At the ML-r2SCAN level, La4MgAg (space group P4/mmm) shows an ωp of 3.2 eV. At the ML-r2SCAN level, Ge2 La1 N6 Sr1 (space group Immm) shows an ωp of 2.5 eV. At the ML-r2SCAN level, the gadolinium manganese silicide GdMn₂Si₂ (space group I4/mmm) shows an ωp of 2.8 eV. At the ML-r2SCAN level, Fe1 Ir1 Nb1 Ni4 Si6 (space group P4/mmm) shows an ωp of 3.4 eV. According to ML-r2SCAN, Hf5 Ir1 Mn1 Pd1 Ru3 Zn1 (space group I4/m) has an ωp of 2.9 eV. According to ML-r2SCAN, the Sr-Ni-Ga compound SrNi₆Ga₄ (space group P6̄m2) has an ωp of 3.5 eV. At the ML-r2SCAN level, Eu3YGa4Ag2Rh (space group Cmcm) shows an ωp of 2.4 eV. At the ML-r2SCAN level, Ni6Fe5Co (space group Immm) shows an ωp of 6.3 eV. According to ML-r2SCAN, the Ru-Pt compound RuPt₃ (space group P4/mmm) has an ωp of 7.0 eV. According to ML-r2SCAN, the Sr-Zn compound Sr₃Zn₂ (space group P4₂/mnm) has an ωp of 2.3 eV. At the ML-r2SCAN level, Co3Rh4Pt (space group R-3m) shows an ωp of 5.8 eV. According to ML-r2SCAN, the hafnium titanium carbide HfTi₂C₃ (space group P3̄m1) has an intraband plasma energy at the r2SCAN level of 3.8 eV. According to ML-r2SCAN, Ti3Ta2NbC6 (space group C2/m) has an ωp of 5.8 eV. According to ML-r2SCAN, the scandium titanium silicide Sc₂TiSi (space group Imm2) has an ωp of 2.3 eV. At the ML-r2SCAN level, Ca2CuAu3 (space group Fmmm) shows an ωp of 5.3 eV. According to ML-r2SCAN, the Sr-Ga-Zn-Sn compound Sr₂Ga₄Zn₃Sn (space group P4̄m2) has an ωp of 4.7 eV.